ML estimates for known or invented materials

With ML-r²SCAN+rVV10 with HSE06 band edges, we obtain for titanium aluminide (101)/magnesium fluoride (100) a Schottky barrier to the conduction band of 2.40 eV. Calculations on a vacancy on the oxygen sublattice (V_{O}) in YMgO(BO₃) (Pnma) with ML-r²SCAN with HSE06 band edges (remark: further charges may be stable) yield a transition level ε(+1/0) measured from the VBM of 3.93 eV.